# Machine-learning estimates for possibly hypothetical materials (not first-principles results)

| formula | space group | method | WF [eV] |
|---|---|---|---|
| Ni9Sn (110) surface | No. 83 | ML-r²SCAN | 4.41 |